Machine-learning estimates, not calculations

We ran surrogate HSE06 on substitutional As on the In sublattice paired with an extra, interstitial Cl atom in cubic InP in F-43m and found that its pair binding energy at total charge +3 is -0.29 eV. We ran ML-HSE06 on the F_Si-O_i pair in 4H-SiC and found that its energy lowering upon pairing, F_Si(+1) + O_i(0) → F_Si–O_i(+1) is 3.57 eV. We ran ML-HSE06 on a single Mg atom replacing Al as a nearest neighbour of the Mg-on-Al substitution in sapphire (Al2O3) and found that its binding energy, neutral complex from neutral partners is 0.46 eV. When P on O's site next to S on O's site in α-quartz SiO2 in P3221 is calculated with ML-estimated HSE06, the defect-pair binding energy for P_O(-1) + S_O(0) → P_O–S_O(-1) is 0.55 eV. We ran estimated DFT-HSE06 on a missing O atom next to vanadium in an interstitial position in InGaZnO4 (IGZO) in P2/m (chemically ordered alloy) and found that its binding energy (positive if they attract) (v_O(0) + vanadium_i(+2) → v_O–vanadium_i(+2)) is 0.82 eV. We ran ML-HSE06 on the As_Mg-In_Mg pair in MgO in Fm-3m and found that its energy released by the reaction As_Mg(+1) + In_Mg(+1) → As_Mg–In_Mg(+2) is -0.24 eV. We ran estimated HSE06 on a Sc_B substitution beside P in place of one B atom in h-BN in P63/mmc and found that its binding energy (attraction positive) for P_B(0) + Sc_B(0) → P_B–Sc_B(0) is 0.87 eV. When the Li_Hf-Si_Hf pair in monoclinic HfO2 is calculated with estimated HSE06, the binding energy (positive if they attract) (Li_Hf(0) + Si_Hf(0) → Li_Hf–Si_Hf(0)) is 1.25 eV. When P on Zr's site next to interstitial H in monoclinic ZrO2 is calculated with surrogate HSE06, the binding energy of the -4 complex is 0.71 eV. When one Ta atom in place of a host La atom with the La vacancy as its nearest neighbour in A-La2O3 is calculated with ML-estimated HSE06, the binding energy (attraction positive) for Ta_La(+2) + v_La(-3) → Ta_La–v_La(-1) is 1.13 eV. We ran ML-HSE06 on Se at a N site next to Zn at a Si site in β-Si3N4 and found that its binding energy of the neutral pair is 5.7 eV. We ran ML-HSE06 on the Pd_Si-Te_Si pair in silicon and found that its binding energy associated with Pd_Si(-1) + Te_Si(+1) → Pd_Si–Te_Si(0) is 1.5 eV.